Machine-learning estimates.

We ran ML-r2SCAN on H6K2Zr (No. 40) and found that its static dielectric constant κ is 8.4.

We ran ML-r2SCAN on BaCa3Ge2 (Pmc21) and found that its static dielectric constant κ is 27.2.

When F6WZn (No. 148) is calculated with ML-r2SCAN, the static dielectric constant κ is 6.6.

When Al2BiS12Ta3 (No. 13) is calculated with ML-HSE06, the static dielectric constant κ is 18.8.

When In2Ge2O7 (P21/c) is calculated with ML-r2SCAN, the static dielectric constant κ is 9.9.

When F5Ni3O (No. 31) is calculated with ML-r²SCAN+U and HSE06, the static dielectric constant κ is 6.15.

We ran ML-r2SCAN on Hf2O5Zn (No. 29) and found that its static dielectric constant κ is 20.8.

We ran ML-r²SCAN and r²SCAN+rVV10 on BaSe7Tl4 (No. 127) and found that its static dielectric constant κ is 29.8.

When SrV4O9 (P2/c) is calculated with ML-r²SCAN+U and PBEsol+U, the static dielectric constant κ is 13.8.

We ran ML-r2SCAN on Ac2MoO6 (I41/acd) and found that its static dielectric constant κ is 14.7.

When Ca2Cl2NiO10Se4 (No. 2) is calculated with ML-r²SCAN+U and HSE06, the static dielectric constant κ is 9.1.

We ran ML-r²SCAN and r²SCAN+rVV10 on K3O9S2SbZn2 (No. 82) and found that its static dielectric constant κ is 9.1.